Surrogate-model predictions

surrogate HSE06 gives Ca on Si's site next to Li on Si's site in alpha-quartz SiO2 (P3221) (remark: shallow levels aren't counted) a transition level below conduction band (-3/-4) of 2.53 eV.
surrogate HSE06 gives Zn on Al's site next to interstitial Co in wurtzite AlN (P63mc) a binding energy (positive if they attract) (between neutral defects) of 4.59 eV.
surrogate HSE06 predicts that a Mo_{Ga}-Mnᵢ pair in monoclinic Ga₂O₃ has a binding energy (positive if they attract) (Mo_Ga(0) + Mn_i(+1) → Mo_Ga–Mn_i(+1)) of 0.39 eV.
ML-HSE06 gives a V_{O}-Kᵢ pair in theta-Al₂O₃ (remark: shallow levels aren't counted) a transition level below conduction band (0/-1) of 0.04 eV.
ML-estimated HSE06 gives migration of the W_{Ga}–V_{Ga} pair in GaSb (singly positive) a migration barrier of 1.97 eV.
ML-predicted HSE06 predicts that an In_{Hf}-La_{Si} pair in zircon-type HfSiO₄ has a binding energy (positive if they attract) (between neutral defects) of 1.3 eV.
ML-estimated HSE06 predicts that a Zn_{Si}-Zr_{Si} pair in β-Si₃N₄ (remark: shallow levels aren't counted) has a transition level above valence band (-2/-3) of 5.59 eV.
ML-r²SCAN gives helium interstitial migration in Ag a migration barrier of 0.18 eV.
ML-predicted HSE06 gives an O_{C}-Kᵢ pair in C (Fd-3m) (remark: shallow levels aren't counted) a transition level above valence band (+2/+1) of 0.56 eV.
ML-HSE06 gives Cu migration by the interstitial mechanism in WSe2 (P63/mmc) (bulk 2H, charge +1) a migration barrier of 0.68 eV.
ML-predicted HSE06 predicts that C on Mg's site next to Ni on Mg's site in MgO (Fm-3m) has a binding energy (positive if they attract) (C_Mg(0) + Ni_Mg(-1) → C_Mg–Ni_Mg(-1)) of 1.57 eV.
estimated HSE06 gives Zr on Hf's site next to interstitial Na in monoclinic HfO2 (P21/c) (remark: shallow levels aren't counted) a transition level above valence band (+1/0) of 5.22 eV.
surrogate r²SCAN gives migration of the La_{C}–V_{C} pair in SiC (P6₃mc) (4H, triply positive) a migration barrier of 5.43 eV.
estimated HSE06 predicts that a S_{Si}-Naᵢ pair in Si (remark: shallow levels aren't counted) has a transition level above valence band (+1/0) of 1.04 eV.
ML-estimated HSE06 predicts that a Cl_{O}-W_{Si} pair in sinoite (Si₂N₂O) (remark: shallow levels aren't counted) has a transition level below conduction band (0/-1) of 2.2 eV.
ML-predicted HSE06 gives a Mn_{Ga}-S_{N} pair in GaN (remark: shallow levels aren't counted) a transition level above valence band (+2/+1) of 0.26 eV.
ML-estimated HSE06 gives an Y_{Ge}-Liᵢ pair in rutile GeO₂ (P4₂/mnm) (remark: shallow levels aren't counted) a transition level above valence band (+1/0) of 0.37 eV.
ML-estimated HSE06 gives interstitial H next to interstitial H in bixbyite In2O3 (Ia-3) a binding energy (positive if they attract) (Fermi level at mid-gap) of -0.28 eV.
surrogate r²SCAN gives indium interstitial migration in BeO (P6₃mc) (wurtzite, singly positive) a migration barrier of 0.94 eV.
estimated HSE06 predicts that Be on B's site next to Si on N's site in h-BN (P63/mmc) has a binding energy (positive if they attract) (Be_B(0) + Si_N(+2) + 2 h⁺ → Be_B–Si_N(+4)) of 4.81 eV.
ML-predicted HSE06 gives a Mg_{Sc}-Fᵢ pair in C-type Sc₂O₃ (remark: shallow levels aren't counted) a transition level above valence band (0/-1) of 1.57 eV.
estimated HSE06 predicts that a Ba_{Ga}-S_{As} pair in GaAs has a binding energy (positive if they attract) (Ba_Ga(-1) + S_As(+1) → Ba_Ga–S_As(0)) of 0.93 eV.
ML-predicted HSE06 predicts that a Br_{S}-Cl_{S} pair in 2H-WS₂ (P6₃/mmc) (remark: shallow levels aren't counted) has a transition level above valence band (+1/0) of 1.44 eV.
estimated HSE06 predicts that a La_{Zr}-Oᵢ pair in ordered Hf₀.₅Zr₀.₅O₂ (Pc) (an ordered alloy) has a binding energy (positive if they attract) (La_Zr(0) + O_i(+2) → La_Zr–O_i(+2)) of 0.87 eV.
surrogate HSE06 predicts that interstitial H next to interstitial vanadium (V, which isn't a vacancy) in diamond-cubic Ge (Fd-3m) has a binding energy (positive if they attract) (Fermi level at mid-gap) of 1.48 eV.
ML-HSE06 predicts that an Ag_{Cd}-Cuᵢ pair in CdTe has a binding energy (positive if they attract) (Ag_Cd(-1) + Cu_i(+1) → Ag_Cd–Cu_i(0)) of 0.47 eV.
estimated HSE06 predicts that an As_{Ga}-Cᵢ pair in GaP (remark: shallow levels aren't counted) has a transition level above valence band (-1/-2) of 2.1 eV.
ML-estimated HSE06 predicts that a Feᵢ-Liᵢ pair in ZnO has a binding energy (positive if they attract) (Fermi level at the conduction band's bottom) of 0.1 eV.
ML-HSE06 predicts that a Ga_{Zr}-La_{Zr} pair in ZrSiO₄ (I4₁/amd) has a binding energy (positive if they attract) (Ga_Zr(+1) + La_Zr(0) → Ga_Zr–La_Zr(+1)) of 0.81 eV.
ML-predicted r²SCAN predicts that migration of the Si_{Zn}–V_{Zn} pair in ZnTe (net charge 0) has a migration barrier of 1.85 eV.
ML-estimated r²SCAN gives migration of the Cl_{Si}–V_{Si} pair in TiSi₂ (Fddd) (C54) a migration barrier of 1.11 eV.
estimated r²SCAN gives indium interstitial migration in Y₃Al₅O₁₂ (Ia-3d) (garnet, singly positive) a migration barrier of 0.73 eV.